Estimated by a model fitted to DFT

{"formula": "ScAl3C3(0001) (P6_3/mmc)/LiNbO2(0001) (P6_3/mmc) junction", "xc": "ML-r²SCAN+rVV10", "work of separation [J m-2]": 2.51}
{"formula": "P63/mcm Zr5Al3C(0001) on Pm-3m LuPd(111)", "xc": "ML-r²SCAN+rVV10", "work of separation [J m-2]": 3.79}
{"formula": "P-3m1 ZrTe2(0001) on Cmcm ZrGe2(010)", "xc": "ML-r²SCAN+rVV10", "work of separation [J m-2]": 1.06}
{"formula": "Mg2NF(101) (I4_1/amd)/WS2(0001) (P6_3/mmc) junction", "xc": "ML-r²SCAN+rVV10", "work of separation [J m-2]": 0.41}